Machine-learning estimates for real and hypothetical materials (not calculations).

AgBiF₄ (space group No. 88), V_Bi× center, μ_Bi at the Bi-rich limit by ML-r2SCAN → energy of formation 7.0 eV
YAlO₃(100)/Sb(0001) interface by ML-r2SCAN+rVV10 with HSE06 band edges → n-type SBH 3.8 eV
monolayer MoSi2N4 on Td-MoTe2 by ML-r2SCAN+rVV10 → work of separation without relaxation 0.3 J m⁻²
Mg₄Te₃Se(001) surface (space group No. 115) by ML-r2SCAN → ionization potential (IP) 6.1 eV
Li₃PO₄(110)/Cu₃Au(111) interface by ML-r2SCAN+rVV10 (remark: this method failed a lab check) → ideal work of separation 0.5 J m⁻²
La₂₄Cu₇MnO₄₈ (space group No. 12) by ML-r2SCAN+U → incompressibility 134 GPa
Bi₂SnSe₄ (space group No. 166) by ML-r2SCAN → high-frequency dielectric constant ε∞ (r2SCAN) 19
P2₁/c MoO₂(101̄)/R3̄m CdCN₂(112̄0) contact by ML-r2SCAN+rVV10 with HSE06 band edges (remark: this method failed a lab check) → n-type SBH 2.3 eV
Ta (space group Im-3m), dilute Mn solute by ML-r2SCAN → solution energy E_sol (elemental solute reference) 0.3 eV
Sb₄SiTe₃ (space group No. 166) by ML-r2SCAN → electron-phonon resistivity at 300 K 66 μΩ-cm
Ca₄BiO(PO₄)₃ (space group No. 11) by ML-r2SCAN → effective mass (holes) 4 mₑ
a-Al₂O₃-B₂O₃-Ga₂O₃-CaO (27.2 mol% B₂O₃, 24.6 mol% CaO and 15.8 mol% Ga₂O₃, balance Al₂O₃) by ML-r2SCAN with HSE06's shift (remark: a learned potential made the glass; this method failed a lab check) → predicted optical band gap (Tauc) 5.3 eV
Sr₄NiTaO₈ (space group No. 65) by ML-r2SCAN+U → effective mass (holes) 1.0 mₑ
a-ZnO-ZrO₂-SiO₂ (31 mol% ZrO₂ and 16 mol% SiO₂, balance ZnO) by ML-r2SCAN+rVV10 (remark: a learned potential made the glass) → elastic modulus (E) 102 GPa
a-As₂₇Sb₄Se₅₄Zn₁₅ by ML-r2SCAN with HSE06's shift (remark: a learned potential made the glass; this method failed a lab check) → predicted optical band gap (Tauc) 1.5 eV
Sr0.5Ca0.5TiO3/Ba0.5Ca0.5ZrO3 on BaTiO3(001) by an ML model of a dielectric-dependent hybrid+SOC (remark: this method failed a lab check) → valence band step from Ba₀.₅Ca₀.₅ZrO₃ to Sr₀.₅Ca₀.₅TiO₃ 0.7 eV
β-Ga₂O₃/β-AlGa₀.₇₅In₀.₂₅O₃, strained to β-AlGaO₃ (001) by an ML model of a dielectric-dependent hybrid+SOC (remark: this method failed a lab check) → valence band step from β-AlIn₀.₂₅Ga₀.₇₅O₃ to β-Ga₂O₃ 0.1 eV
Na₂PtCl₄(100) surface (space group No. 130), from the bulk band edges by ML-HSE06 → ionization potential (IP) 5.8 eV
SrLu₂BeO₅(021) surface (space group No. 62) by ML-r2SCAN → ionization potential (IP) 5.1 eV
NaTaO₃/SrTi₀.₂₅Hf₀.₇₅O₃, strained to PbHfO₃ (001) by an ML model of a dielectric-dependent hybrid+SOC (remark: this method failed a lab check) → valence band step from SrHf₀.₇₅Ti₀.₂₅O₃ to NaTaO₃ 0.3 eV
B₂₀Co₂₂Fe₄₉Si₉ amorphous alloy by ML-r2SCAN (remark: a learned potential made the glass) → density (d) 7.3 g/cm^3
Ni37MnO38 (space group R-3) by ML-HSE06 → predicted Eg 3.8 eV
Mg₃Ti₄Hg₂Pd₁₈O₂₆ (space group No. 1) by ML-r2SCAN → incompressibility 158 GPa
amorphous Mg79Ge21 oxide by ML-r2SCAN+rVV10 (remark: a learned potential made the glass) → elastic modulus (E) 116 GPa
P-3m1 Sc2C(01-11) on R-3m NaYS2(10-14) by ML-r2SCAN+rVV10 with HSE06 band edges (remark: this method failed a lab check) → n-type SBH 0.3 eV
Ca0.5Pb0.5HfO3/BaSnO3 on KTaO3(001) by an ML model of a dielectric-dependent hybrid+SOC (remark: this method failed a lab check) → conduction band step from Ca₀.₅Pb₀.₅HfO₃ to BaSnO₃ -2.5 eV
RuO₂ contact on CdSe(0001̄) by ML-r2SCAN with HSE06 band edges (remark: this method failed a lab check) → n-type SBH 0.6 eV
YCo₂RhC (space group No. 123) by ML-HSE06 → predicted Eg 0.0 eV
BeZn₄S₅ (space group No. 156), V_Zn center, at the defect's most favorable μ limit by ML-r2SCAN with HSE06 band edges (remark: further charges may be stable) → defect formation energy E^f for a mid-gap Fermi level 0.4 eV
Na₃BiSe₃ (space group No. 198) by ML-r2SCAN+rVV10 → conduction-band effective mass 1.5 mₑ
Hf₂Ni₃IrSi₄ (space group No. 115) by ML-r2SCAN → incompressibility 203 GPa
BaCuMgF6 (space group P-31c) by ML-r2SCAN → formation energy from the elements -3.2 eV per atom